Estimates only: a machine-learned model predicted what each named method would give, and no value below is a calculation or measurement. Some random noise has been added.

What does ML-predicted HSE06 give for the binding energy of the complex (positive if bound) for neutral pair from neutral constituents of a Co dopant on an Al site neighboring a Hf interstitial in theta-Al2O3? 5.6 eV.
Result for an O–Mn defect pair (O_{i}–Mn_{i}) in ZnSe, ML-predicted HSE06 level, binding energy (positive if they attract) (between neutral defects): about 2.97 eV.
The ML-predicted r2SCAN+rVV10 data give the relaxed work of separation (cost per unit area of detaching the film, with the impurity on the more favourable face) for Cr (110) on lithium niobate-structured LiTaO₃ (10-10) with S at 9.9 atoms per nm² between them (remark: this method failed a lab check: a work of adhesion's change between two substrates) as about 0.4 J/m2.
Going by ML-predicted HSE06, the complex binding energy for neutral pair from neutral constituents (isolated defects minus complex) for the Cu-Hf pair ($\mathrm{Cu_{In}}$–$\mathrm{Hf_{Ga}}$) in CuAu-I ordered InGaAs$_2$ (P$\bar{4}$m2, #115, atomically ordered alloy) should be 0.4 eV.
When CrB-structured NbB (111) coated with Nb (110), with Zr at a coverage of 0.19 ML at the boundary (remark: this method has passed no lab check, and failed one on pairs that react) is treated with ML-predicted r2SCAN+rVV10, the impurity-modified work of separation is 3.8 J/m2.
Using ML-predicted HSE06, we find that the binding energy for neutral pair from neutral constituents (energy released on pairing) for a complex of an Ag interstitial and substitutional Ni on the Al site in AlAs (aluminum arsenide) is about 0.9 eV.
ML-predicted r2SCAN segregation energy (minimum dopant energy over interface sites minus its energy within the semiconductor) for a single Mo interstitial where Zn meets SiGe (100) (remark: an idealized interface): about -2.2 eV.
At the ML-predicted HSE06 level, the pairing energy (positive means attraction) for neutral defects for Te at a substitutional site neighboring N at a substitutional site in elemental silicon is about 2.7 eV.
The best-site segregation energy for an interface between Ti₅Ge₃ and Ge (100) containing H at an interstitial site (remark: an idealized interface), according to ML-predicted r2SCAN, is -1.2 eV.
What does ML-predicted r2SCAN give for the energy of segregation (dopant at the optimal interface site minus dopant in the semiconductor) of interstitial Ag sitting between the YGe film and the Si (111) surface (remark: an idealized interface)? -1.1 eV.
The ML-predicted HSE06 value of the association energy for neutral pair from neutral constituents (positive = bound) for a H interstitial defect adjacent to Cd at the Zn position (H_i–Cd_Zn) in wurtzite ZnO is 0.8 eV.
For the Na_i-Si_O complex in cuprite (copper(I) oxide), ML-predicted HSE06 gives the binding energy (positive if they attract) (between neutral defects) as 1.2 eV.
For the Pt–Pt complex (Pt_{i}–Pt_{Si}) in 3C-silicon carbide, ML-predicted HSE06 gives the E_bind for neutral defects (> 0 is attractive) as 2.87 eV.
The predicted relaxed work of separation (impurity left on the energetically preferred surface) for the Sn (100)-on-δ-MoN-structured MoN (0001) interface carrying N impurities at 7.0e14 cm⁻² (remark: not checked against measurements), using ML-predicted r2SCAN, is 0.6 J/m2.
Q: What is the ML-predicted HSE06 Eb (neutral defects, positive = bound) for a complex of interstitial Co and an Au substitutional in diamond cubic Si (Fd-3m, No. 227)? A: 1.2 eV.
